Estimated by a model fitted to DFT

formula	theory	remark	interfacial work of separation [J/m^2]
F-43m TiCoSb(110)/Cmc21 BaZnF4(010) interface	estimated r2SCAN+rVV10	-	0.8
Im-3m Ra(110) on Pnma HfSi(001)	estimated r2SCAN+rVV10	-	1.2
R-3m Ti8C5(0001)/Im-3m Nb(111) interface	estimated r2SCAN+rVV10	-	4.4
Rh(111) on ReO3(110) (rhenium trioxide structure)	estimated r2SCAN+rVV10	this method has passed no lab check, and failed one on pairs that react	0.9
Fm-3m Co2MnSn(100) on Pm-3m MgAu(100)	estimated r2SCAN+rVV10	-	3
Fm-3m Pd(100)/P4mm BaTiO3(110) interface	estimated r2SCAN+rVV10	this method failed a lab check: work of separation	1.3
R-3m NaScO2(10-14)/P63mc BeO(11-20) interface	estimated r2SCAN+rVV10	-	1.8
Li3PO4(010) (lithiophosphate structure) covered by Ce(001)	estimated r2SCAN+rVV10	this method failed a lab check: a work of adhesion's change between two substrates	0.7
Fm-3m Co2FeAl(100) on Im-3m Nb(100)	estimated r2SCAN+rVV10	-	4.5
P42/mnm CrO2(100)/I4/mcm V5Si3(110) interface	estimated r2SCAN+rVV10	-	3.7
Fm-3m Al(111)/Im-3m Mo(110) interface	estimated r2SCAN+rVV10	-	4.4
RuAl(110) on ZrSi(111) (FeB structure)	estimated r2SCAN+rVV10	this method has passed no lab check, and failed one on pairs that react	3.6
P6/mmm YB2(10-11)/P21/m NbSe3(001) interface	estimated r2SCAN+rVV10	-	1.8
Pbam Ru5Si3(010)/Cmcm TiSi2(021) interface	estimated r2SCAN+rVV10	-	4.4
P4/mmm Ba2Nb5O9(001)/Pnma PtSi(011) interface	estimated r2SCAN+rVV10	-	1.5
Fm-3m ThN(111) on Fm-3m LaTe(100)	estimated r2SCAN+rVV10	-	1.4
P6/mmm ScB2(11-20)/P42/n Ag4SiO4(111) interface	estimated r2SCAN+rVV10	this method failed a lab check: work of separation	3.1
P4/nmm Bi2OS2(001)/Fm-3m RbH(100) interface	estimated r2SCAN+rVV10	-	0.2
Ni(001) on Sr2TiO4(001) (K2NiF4 structure)	estimated r2SCAN+rVV10	this method failed a lab check: a work of adhesion's change between two substrates	1.2
P4/mmm TaRu(101)/Cmce KO(111) interface	estimated r2SCAN+rVV10	this method failed a lab check: work of separation	0.5
R-3m LiPb(10-11) on I4/mmm Pt2Si(101)	estimated r2SCAN+rVV10	-	2.3
Fm-3m InTe(100) on P63/mmc Ti(10-10)	estimated r2SCAN+rVV10	-	2.4
I4/mmm MoSi2(001)/Fd-3m Si(111) interface	estimated r2SCAN+rVV10	this method failed a lab check: work of separation	2.7
Fd-3m PrPt2(110)/P42/mnm RuO2(100) interface	estimated r2SCAN+rVV10	-	3.6